Values estimated by a neural network for possibly hypothetical materials (not simulated directly).

## SrZr₀.₂₅Hf₀.₇₅O₃/NaTa₀.₅Sb₀.₅O₃ heterostructure, strained to GdScO₃ (001)
an ML model of a dielectric-dependent hybrid + SOC results
remark: this method failed a lab check
conduction band offset (NaTa₀.₅Sb₀.₅O₃ relative to SrZr₀.₂₅Hf₀.₇₅O₃): -1.35 eV